# Neural-network predictions (not calculations)

Compound, Space group, Theory, Formation enthalpy [eV/atom]
Zn2OS, "Cmc21, no. 36", ML-DFT (r2SCAN), -1.23